Estimates for ideal, clean interfaces

With ML-estimated r2SCAN+rVV10, we obtain for bcc Cr(110) on tetragonal V3B2(100) an ideal work of separation of 5.04 J m⁻².

With ML-estimated r2SCAN+rVV10, we obtain for trigonal Mg4Ta2O9(0001) on antifluorite Na2Te(111) an ideal work of separation of 1.27 J m⁻².

With ML-estimated r2SCAN+rVV10, we obtain for SiO2(101) [P41212] on orthorhombic Sr2Ge(001) an ideal work of separation of 2.75 J m⁻².

With ML-estimated r2SCAN+rVV10, we obtain for β-Ta2N(10-10) on tetragonal PdHg(110) an ideal work of separation of 2.72 J m⁻².

Calculations on tetragonal CuGaS2(101) on rhombohedral CaPtF6(01-12) with ML-estimated r2SCAN+rVV10 yield an ideal work of separation of 0.56 J m⁻².

With ML-estimated r2SCAN+rVV10, we obtain for B2 TmTl(110) on cubic LaN(100) (remark: this method failed a lab check: work of separation) an ideal work of separation of 1.36 J m⁻².

Calculations on Pm-3m TaIr3(100) on F-43m InAs(100) with ML-estimated r2SCAN+rVV10 (remark: this method failed a lab check: work of separation) yield an ideal work of separation of 3.32 J m⁻².

With ML-estimated r2SCAN+rVV10, we obtain for Cu(111) on CaF2(110) (fluorite structure) (remark: this method failed a lab check: a work of adhesion's change between two substrates) an ideal work of separation of 0.52 J m⁻².